Approximate values from a learned model for real and hypothetical materials

Calculations on non-crystalline SiO₂-P₂O₅-Nb₂O₅ (molar ratio 87.6:9.6:2.8) with ML-r2SCAN with HSE06's shift (remark: a learned potential made the glass; this method failed a lab check) yield a predicted Tauc gap of 5.20 eV.
With ML-r2SCAN, we obtain for HgCdS2 (R3m) (remark: without LO-TO splitting) a highest zone-center phonon frequency of 279 cm-1.
With ML-r2SCAN+rVV10 with HSE06 band edges, we obtain for Fm-3m TiC(100) on Pnnm RuAs2(010) (remark: this method failed a lab check) an electron barrier of -0.08 eV.
Calculations on YbCoSnO₄ (Imm2) with ML-HSE06 yield a predicted band gap of 1.32 eV.
With ML-r2SCAN+rVV10, we obtain for BaVSe₂(112̄1) (P6̄2m) (from the bulk band edges) an ionization energy of 3.37 eV.
With ML-r2SCAN, we obtain for AgZnAl (R3) a phonon-limited resistivity at 300 K of 13.8 μΩ cm.
Calculations on a neutral O vacancy (V_O) in NiSc₂O₄ (Cc) (O-rich chemical potentials) with ML-r2SCAN+U yield a formation energy of 5.86 eV.
Calculations on hexagonal HfB₂(0001) deposited on tetragonal BiOCl(001) with ML-r2SCAN+rVV10 with HSE06 band edges (remark: this method failed a lab check) yield an electron barrier of -0.11 eV.